Rough figures, taken from calculations and perturbed at random.

Within approximate HSE06+SOC, the Ec(In0.5Al0.5As) - Ec(In0.9375Ga0.0625As0.375P0.625) for an In0.9375Ga0.0625As0.375P0.625/InxAl1−xAs (x = 0.5) heterostructure (substrate: InP(001)) comes to about 0.75 eV.
Within approximate DFT-HSE06, the solute energy within AlAs referenced to that within GaAs for Sn in place of Al or Ga at the interface of AlAs on GaAs(001) (1.56×10¹⁴ per cm²) comes to -0.06 eV.
In approximate DFT-HSE06, the binding energy of the complex (positive means attraction) for neutral defects associated with F on C's site next to Mg on Si's site in 4H-SiC (P63mc) is about 5.3 eV.
Turning to an AlxGa1−xN (x = 0.4375)/AlxGa1−xN (x = 0.75) heterostructure (substrate: GaN(0001)), the approximate HSE06+SOC Ec(Al0.75Ga0.25N) - Ec(Al0.4375Ga0.5625N) amounts to 0.26 eV.
Result for W in Pt at 750 K, approximate DFT-r2SCAN level, solute segregation energy at the strongest trapping site: -0.13 eV.
The (0/2−) defect level above the top of the valence band obtained with approximate DFT-HSE06 for the B–vacancy complex (B_Si–Vac_N) in disilicon dinitride oxide (Si2N2O) (Cmc21, No. 36) (remark: B_Si–v_N can rearrange into a lower defect) is about 5.52 eV.
System: Zn0.5625Mg0.4375S/Zn0.3125Mg0.6875S0.875Se0.125 on Zn0.5625Mg0.4375S(001); functional: approximate HSE06+SOC; Ec(Zn0.3125Mg0.6875S0.875Se0.125) - Ec(Zn0.5625Mg0.4375S): about -0.01 eV.
At the approximate DFT-HSE06 level, the metastable (3−/4−) defect level above the top of the valence band for the Mg–Sr complex (Mg_Zr–Sr_Zr) in monoclinic zirconium oxide (P21/c, No. 14) is about 2.4 eV.
Q: What is the approximate HSE06+SOC Ev(InAs0.8125P0.1875) - Ev(In0.75Al0.0625Ga0.1875P) for an InAs1−xPx (x = 0.1875)/In0.75Al0.0625Ga0.1875P heterostructure (substrate: InP(001))? A: about 0.68 eV.
This section concerns antimony replacing silicon at site 4 (surrounded by 3 Ti and 2 Si) in atomic plane 2 of sample 11 of an amorphous Ti0.50Si0.50 contact on silicon, whose energy of segregation from the bulk in approximate r²SCAN (Ansatz, unrelaxed, k points: 2, spin orbit: False) is about -2.06 eV.
Note that the approximate DFT-r2SCAN energy at the top of the highest solute-atom jump for Vac_Sn-mediated Hf_Sn diffusion in rutile tin(IV) oxide (q = -4) (remark: r2SCAN's barrier changed by -0.36 eV from the smaller supercell to the larger, so it may not be converged in the cell's size) is 3.04 eV.
The value we adopt for the approximate HSE06+SOC Ev(In0.625Al0.375As) - Ev(GaAs0.25Sb0.75) of In0.625Al0.375As/GaAs0.25Sb0.75 on InP(001) is -0.84 eV.
Estimated Ev(ZrNCl) - Ev(BiITe) for 1L-BiITe/1L-ZrNCl (remark: this method failed a lab check: barrier for holes) (approximate r²SCAN+rVV10 with HSE06 band edges): -1.7 eV.
